Estimated by a model fitted to DFT

monoclinic hafnium oxide, Si substituting for O adjacent to the Be interstitial by ML-estimated hybrid DFT (HSE06) → pair binding energy (positive = bound) for (Si_O–Be_i)[6+] formed from Si_O[4+] + Be_i[2+] -1.08 eV